Approximate values: calculated results with some random noise added.

Estimated pair binding energy (energy released on pairing) for Fermi energy at the valence band edge for a pair made of Al incorporated on the Sn sublattice and Ta incorporated on the Sn sublattice in rutile stannic oxide (P4₂/mnm, no. 136) (approximate hybrid DFT (HSE06)): -0.37 eV.
Entry for Co with Tc in solid solution (400 K): approximate DFT (r2SCAN) ΔG_seg at grain boundaries = -0.45 eV.
For reference, the approximate DFT (r2SCAN) highest TS energy among impurity hops for vacancy-assisted diffusion of substitutional Cd on Mg sites in rock-salt magnesia (Fm3̄m, no. 225, q = -2) is about 1.4 eV.
Q: What is the approximate DFT (r2SCAN) migration barrier in the (0 0 1) plane for diffusion of interstitial Cu in wurtzite beryllia (P6₃mc, no. 186, q = +1)? A: about 0.29 eV.
The predicted dopant energy at the interface relative to that in bulk Si₀.₇₅Ge₀.₂₅ for B in place of Ge or Si at the interface of Si0.75Ge0.25 on Si(001) (1.69×10¹⁴ per cm²) (remark: the alloy is an ordered stand-in), using approximate DFT (r2SCAN), is about 0.0 eV.
In the case of Fm-3m PbSe(100) on Fm-3m TbN(100) (remark: 4f levels left out), the E_v(PbSe) - E_v(TbN) from approximate r2SCAN+rVV10 with HSE06 band edges is about -0.1 eV.
For Ga_Si in the film at the a-Ti₀.₆₂(Si,Ge)0.38/Si₀.₅Ge₀.₅ interface (sample 4, site 4, neighbors: 6 Ti, 2 Ge, 2 Si), we find the approximate HSE06 with spin–orbit coupling electron injection barrier shift to be about -0.09 eV.
For Cu on Zn's site next to F on O's site in wurtzite ZnO (P63mc), the approximate hybrid DFT (HSE06) pair binding energy (energy released on pairing) for neutral pair from neutral constituents is 1.08 eV.
Checked the approximate DFT (r2SCAN) ΔE_seg per defect for a Σ11(113) grain boundary in Ir with C in hole 1 and got about -0.35 eV.
The entry for Li on Be's site next to interstitial H in wurtzite BeO (P63mc) records the approximate hybrid DFT (HSE06) pair binding energy (energy released on pairing) for neutral pair from neutral constituents as about 6.7 eV.
Applied to B_Si at the a-Ti₀.₅₀Si₀.₅₀/Si contact (sample 11, plane 1, site 1, neighbours: 3 Ti, 3 Si), approximate HSE06 with spin–orbit coupling gives the electron injection barrier shift as about 0.1 eV.
For a pair made of Li incorporated on the Al sublattice and H in an interstitial position in 2H-aluminum nitride, the transition level ε(0/1-) measured from the VBM at the approximate PBE0 level of theory is 1.61 eV.
In the approximate hybrid DFT (HSE06) description of a pair made of Ga incorporated on the Al sublattice and Ti incorporated on the Al sublattice in α-aluminum oxide (R3̄c, no. 167), the metastable transition level ε(1-/2-) measured from the VBM is 7.56 eV.
In the case of a pair made of a substitutional Ge dopant and a substitutional S dopant in c-silicon, the pair binding energy (energy released on pairing) for neutral pair from neutral constituents from approximate hybrid DFT (HSE06) is about 0.28 eV.
The value we adopt for the approximate r2SCAN+rVV10 with HSE06 band edges φ_Bp of BaI₂(100) (Pnma) contacted by TiC(100) (Fm3̄m) (remark: this method failed a lab check: a barrier's change between two metals on one substrate) is about 2.5 eV.
For a MgBr₂/BiITe van der Waals heterostructure, approximate r2SCAN+rVV10 with HSE06 band edges gives the E_c(MgBr₂) - E_c(BiITe) as about 2.30 eV.
The approximate DFT (r2SCAN) highest TS energy among impurity hops for W migration by the vacancy mechanism in Cu (Fm-3m, fcc, on Cu's site, paired with a vacancy of Cu) is about 0.88 eV.
